Properties predicted by machine learning for real and hypothetical materials.

ML-r2SCAN meta-GGA run on CaTi12Bi3 in P4/mmm, #123 finished: imaginary part of the interband dielectric function at 0.75 eV = 42.4
ML-r2SCAN meta-GGA run on Mn4CoPd2Ru in P63/mmc finished: ωp,min = 2.53 eV
ML-r2SCAN+rVV10 and r2SCAN run on ZnCd3In4Si2S14 in P1, #1 finished: hole–LO-phonon Fröhlich coupling αh = 2.08
ML-r2SCAN meta-GGA run on ScIrAlN in P4/nmm, #129 finished: solar absorptivity of the opaque material = 52.9 %
ML-r2SCAN+rVV10 and r2SCAN run on Rb2Se2 in P-62m, #189 finished: effective d33 along the optimum direction = 2.1 pC/N
ML-r2SCAN meta-GGA run on Ba6Np9Ti9Ge6Au4Cl8 in P-31m, #162 finished: N(EF) = 0.392 per eV per atom
ML-r2SCAN+rVV10 shifted to the HSE06 gap run on NpI4H in P2_1, #4 finished: real part of the refractive index for E ∥ c at 589 nm = 2.38
ML-r2SCAN meta-GGA run on Ca4Mg in I4/m, #87 finished: smallest principal Drude plasma energy ħω_p = 4.17 eV
ML-r2SCAN meta-GGA run on K3La3PdF15 in Pmn21 finished: E_coh = 5.06 eV atom⁻¹
ML-r2SCAN meta-GGA run on Sc4Pd3Pt in R-3m, #166 finished: ρ × λ (worst axis) = 9.6 ×10⁻¹⁶ Ω m²
ML-r2SCAN meta-GGA run on Gd3GaS6 in Pnnm finished: hole polaron effective mass = 1.40 m_e
ML-r2SCAN meta-GGA run on Ca5(AsO4)3F in P6_3/m, #176 finished: ab-plane hole mass = 15.1 m_e